ML estimates (not first-principles results)

ML-r2SCAN meta-GGA run on Rb2BiBO4 [Cmc21] finished: phonon band center = 356 cm^-1
ML-r2SCAN+rVV10 run on monoclinic Sr6SbAs2P [P21/c] finished: cohesive energy per atom with spin-orbit coupling (SOC) = 3.7 eV atom⁻¹
ML-r2SCAN meta-GGA run on tetragonal Ti4Pd4Co5 [I4/m] finished: atomic volume = 13 Å³ per atom
ML-r2SCAN meta-GGA run on monoclinic Sn2BiRh12CS2 [Pm] finished: CIE 1976 lightness = 81
ML-r2SCAN meta-GGA run on tetragonal TaNiRuGe [I-4m2] finished: reflectivity for light of wavelength 633 nm = 54 %
ML-r2SCAN meta-GGA run on tetragonal Ge2MnInSe4 [I-42m] finished: Debye temperature = 158 K
ML-r2SCAN shifted to the HSE06 gap with spin–orbit coupling run on hexagonal Sr3Tl3C4F23 [P63/m] finished: refractive index in the long-wavelength limit = 1.55
ML-r2SCAN meta-GGA run on trigonal NiPt2O6 [P-31m] finished: vibrational free energy F_vib at T = 50 K = 71 meV per atom